Ni (110) grown on Cu2ZnGeSe4 (101) / ML-r²SCAN+rVV10 (remark: this method failed a lab check) / W_sep: 2.47 J/m²
orthorhombic CaNdAlO4 (Cmmm, no. 65) / ML-hybrid DFT (HSE06) / ion-clamped dielectric constant: 3.81
monoclinic C4H16N2O8S2Zn (C2/m, no. 12) / ML-r²SCAN+rVV10 / effective mass of electrons: 1.01 mₑ
amorphous Zr22.4Si7.5B4.1O66 / ML-r²SCAN+rVV10 (remark: a learned potential made the glass) / density (d): 4.44 g/cm³
cubic Sr3Zn3Te2O12 (Ia-3d, no. 230), Li_i center, in the growth that favours it most / ML-r²SCAN with HSE06 band edges (remark: further charges may be stable) / defect formation energy with E_F halfway between the VBM and CBM: 0.32 eV
In2CdS4 (C2/m) / ML-G0W0 with spin-orbit coupling / estimated band gap E_g: 1.99 eV
orthorhombic SrLa3Sb4 (Cmmm, no. 65) / ML-r²SCAN+rVV10 / E_form: -1.35 eV per atom
monoclinic Sr6TiZr2O12 (C2/m, no. 12) / ML-DFT (r2SCAN) / G: 76 GPa
orthorhombic TbTm2Ge3(001) surface (Immm, no. 71) / ML-DFT (r2SCAN) / vacuum work function: 2.87 eV
orthorhombic Zn3Te23Ru8W2 (Cmc2_1, no. 36) / ML-HSEsol (remark: without LO-TO splitting) / top zone-centre optical mode: 273 cm⁻¹
amorphous Mg20.9Ta16.9La1.6O51N9.7 / ML-DFT (r2SCAN) (remark: a learned potential made the glass) / per-atom formation energy: -2.62 eV per atom
interface of GaAs0.25P0.75 with In0.0625Al0.9375P, strained to GaAs0.5625P0.4375 (001) / ML-HSE06+SOC (remark: this method failed a lab check) / E_v(GaAs0.25P0.75) - E_v(In0.0625Al0.9375P): 0.69 eV